Approximate values from a learned model

[ML-r2SCAN+rVV10] rhombohedral As9 Ba5 Bi5 Sn1 Y8 (space group R3): electronic density of states at the Fermi level N(EF) = 0.193 per eV per atom